At the ML-r2SCAN level, Rh6CuHf [P4/mbm] shows a maximum ρλ over the transport axes of 9.8 ×10⁻¹⁶ Ω m².

At the ML-r2SCAN level, Ga1 La2 Rh1 [R-3m] shows a maximum ρλ over the transport axes of 20.2 ×10⁻¹⁶ Ω m².

At the ML-r2SCAN level, B4 Cr1 Ni2 Ta3 [Cmmm] shows a maximum ρλ over the transport axes of 28.1 ×10⁻¹⁶ Ω m².

At the ML-r2SCAN level, TiIr3N4 [P63/m] shows a maximum ρλ over the transport axes of 30.7 ×10⁻¹⁶ Ω m².

At the ML-r2SCAN level, Ca8Cu3Sn5Sb8 [Pc] shows a maximum ρλ over the transport axes of 178 ×10⁻¹⁶ Ω m².

According to ML-r2SCAN, YCuHC [P4/nmm] has a maximum ρλ over the transport axes of 41.5 ×10⁻¹⁶ Ω m².

According to ML-r2SCAN, Ti2B3Rh2 [C2/m] has a maximum ρλ over the transport axes of 26.2 ×10⁻¹⁶ Ω m².

At the ML-r2SCAN+rVV10 level, Ag1 Bi1 Se3 [C2/m] shows a maximum ρλ over the transport axes of 345 ×10⁻¹⁶ Ω m².

According to ML-r2SCAN, MgGa3P8Ru6Rh2 [P1] has a maximum ρλ over the transport axes of 68 ×10⁻¹⁶ Ω m².

According to ML-r2SCAN+rVV10, Ti2S3Se [P-3m1] has a maximum ρλ over the transport axes of 616 ×10⁻¹⁶ Ω m².

At the ML-r2SCAN level, Co3 Mo1 Rh3 Ti1 [P4/mmm] shows a maximum ρλ over the transport axes of 20.8 ×10⁻¹⁶ Ω m².

At the ML-r2SCAN level, SrY2Sc3 [P4/mmm] shows a maximum ρλ over the transport axes of 106 ×10⁻¹⁶ Ω m².

At the ML-r2SCAN level, Al3 Cu5 Hg2 Ir3 Si3 [P-42m] shows a maximum ρλ over the transport axes of 38.7 ×10⁻¹⁶ Ω m².

According to ML-r2SCAN, Cu7 Ni4 Pd2 Pt3 Zn3 [R3m] has a maximum ρλ over the transport axes of 16.5 ×10⁻¹⁶ Ω m².

According to ML-r2SCAN, LaPb4S6 [Cmcm] has a maximum ρλ over the transport axes of 110 ×10⁻¹⁶ Ω m².

At the ML-r2SCAN level, Au9 Ir2 Pd1 [P321] shows a maximum ρλ over the transport axes of 15.8 ×10⁻¹⁶ Ω m².

According to ML-r2SCAN, Bi1 La1 Mg1 Sn2 [I-4m2] has a maximum ρλ over the transport axes of 26.9 ×10⁻¹⁶ Ω m².

According to ML-r2SCAN, Hf6 Pt1 Rh5 [Immm] has a maximum ρλ over the transport axes of 12.8 ×10⁻¹⁶ Ω m².

According to ML-r2SCAN, Ir1 Mn3 O1 [R-3c] has a maximum ρλ over the transport axes of 35.6 ×10⁻¹⁶ Ω m².

According to ML-r2SCAN, CaCr2Pd2PtC2 [I-4m2] has a maximum ρλ over the transport axes of 49.3 ×10⁻¹⁶ Ω m².

At the ML-r2SCAN+rVV10 level, Ba1 Cu1 Ge1 Sr1 [R3m] shows a maximum ρλ over the transport axes of 64 ×10⁻¹⁶ Ω m².

According to ML-r2SCAN, Al4 Au2 Ga1 [R-3m] has a maximum ρλ over the transport axes of 17.4 ×10⁻¹⁶ Ω m².

According to ML-r2SCAN, Ga2 Ge3 In3 [P-1] has a maximum ρλ over the transport axes of 27.4 ×10⁻¹⁶ Ω m².

According to ML-r2SCAN, Al1 Cu1 Sn2 [Cmce] has a maximum ρλ over the transport axes of 19.9 ×10⁻¹⁶ Ω m².

At the ML-r2SCAN level, Ag12 Ca3 Ge1 La2 [Cmcm] shows a maximum ρλ over the transport axes of 33.3 ×10⁻¹⁶ Ω m².

At the ML-r2SCAN level, As2 Zr1 [R-3m] shows a maximum ρλ over the transport axes of 61 ×10⁻¹⁶ Ω m².

According to ML-r2SCAN, Rh2 Sn1 Ti5 [I4/mmm] has a maximum ρλ over the transport axes of 26.5 ×10⁻¹⁶ Ω m².

At the ML-r2SCAN level, Cu1 Hf1 La2 [P4/mmm] shows a maximum ρλ over the transport axes of 20.6 ×10⁻¹⁶ Ω m².

According to ML-r2SCAN+rVV10, Pd3 S8 [R-3] has a maximum ρλ over the transport axes of 21.1 ×10⁻¹⁶ Ω m².

According to ML-r2SCAN, I1 Pd5 Y1 [Pnma] has a maximum ρλ over the transport axes of 47.2 ×10⁻¹⁶ Ω m².

According to ML-r2SCAN, Ca2 Ga3 Ni1 [P63/mmc] has a maximum ρλ over the transport axes of 20.5 ×10⁻¹⁶ Ω m².

According to ML-r2SCAN, CaLaMg4Pd2 [Amm2] has a maximum ρλ over the transport axes of 30.5 ×10⁻¹⁶ Ω m².